Approximate values from a learned model for materials that may not exist (not calculations).

Formula & Symmetry & Theory & Minimum plasma frequency [eV] \\
\hline
ZrScAl & Cmcm & ML-r²SCAN & 2.17 \\